Estimated by a model fitted to DFT

P63/mmc Ti2GaN(0001) on Cmcm HfSi2(010) by estimated r²SCAN+rVV10 → work of separation 5.2 J/m²
Cr3C(010) (Pnma)/MgMoO4(110) (C2/m) junction by estimated r²SCAN+rVV10 (remark: this method failed a lab check: work of separation) → work of separation 2.1 J/m²